Values estimated by a neural network for possibly hypothetical materials (not calculations)

With ML-r²SCAN+rVV10, we obtain for the (0001) surface plane of trigonal Rb₂Na₂Tl₂At₈Pt [P3] a specific surface energy of 0.17 J/m2.
With ML-BEEF-vdW, on RPBE's structures, we obtain for the (101̄0) surface plane of hexagonal Ti₂NP [P6₃/mmc] an energy of adsorption Ead of hydrogen at the BEEF-vdW level of -0.31 eV.
Calculations on rhombohedral ScFe₃(BO₃)₄ [R32] with ML-r²SCAN+U and HSE06 yield a high-frequency dielectric constant ε∞ of 3.98.
Calculations on the Cu–V antisite pair in cubic Cu₄V₂O₉ [F4̄3m] (charge: 0) with ML-r2SCAN meta-GGA yield a formation energy of a pair of neighbouring anti-site defects of 2.67 eV.
With ML-r²SCAN+U, we obtain for V4Sn5Si4O22 [C2/m] a bulk modulus of 113 GPa.
Calculations on triclinic MgHg₃As₁₆ [P1] with ML-r²SCANh yield a high-frequency dielectric constant ε∞ of 12.4.
With ML-r²SCAN with HSE06's shift, we obtain for amorphous Pd50Zr43Ge7 oxide (remark: a learned potential made the glass; this method failed a lab check) an estimated Tauc bandgap Eg of 3.52 eV.
Calculations on orthorhombic YInSe₃ [Cmc2₁] with ML-r2SCAN meta-GGA yield an estimated band gap of 1.74 eV.